Estimates, from a fitted model

For each compound: ML-estimated out-of-plane lattice constant [nm]; ML-estimated melting temperature T_m [K]; ML-estimated Debye temperature [kelvin]; ML-estimated average volume per atom [Å³]
tetragonal Co10DyRu2 (space group No. 134), 0.56, 1534, 383, 12.84
tetragonal RbMgP (space group No. 129), 0.76, 1331, 304, 26.9
tetragonal SrCrFeAs2 (space group No. 139), 1.20, 1515, 250, 19.89
Ti2Zn3Pt (space group P6/mmm), 0.445, 1456, 330, 15.11
Ce2Al6Si4Zn (space group R-3m), 2.11, 1318, 399, 19.34
tetragonal GdCo11V (space group No. 139), 0.54, 1552, 396, 12.61
tetragonal K6ZrBeF12 (space group No. 141), 1.16, 1010, 319, 16.28
NaMnO4 (space group I41/a), 1.17, 627, 290, 13.74
Na2MoBr6O18 (space group R-3), 1.20, 527, 246, 15.02
In4MnI6 (space group P4/mnc), 1.14, 597, 115, 36.6
tetragonal In4Cu8Ge5S16N8 (space group No. 131), 1.06, 1049, 291, 19.02
hexagonal La6Mg2Fe (space group No. 189), 0.64, 935, 174, 31.3
rhombohedral Ca2NNi3 (space group No. 166), 1.19, 1420, 390, 14.48
hexagonal BI2.53Br0.47 (space group No. 176), 0.87, 316, 91.3, 37.7
rhombohedral Co3Sn0.89In1.11S2 (space group No. 166), 1.37, 1251, 357, 15.72
tetragonal SrFe1.24Co0.76As2 (space group No. 139), 1.25, 1489, 267, 18.99